Machine-learning estimates, not calculations

With ML-predicted HSE06, we obtain for the Ge_Ce substitutional defect with a single Ga atom replacing O as its nearest neighbour in ceria (CeO2) (Fm-3m) (remark: shallow levels aren't counted) a thermodynamic +5/+3 level above the valence band of 1.48 eV.
With ML-estimated HSE06, we obtain for the 1NN complex of one Ti atom in place of a host Ga atom with the C_N substitutional defect in wurtzite GaN (remark: shallow levels aren't counted) a +1/0 charge-state transition energy above the VBM of 0.11 eV.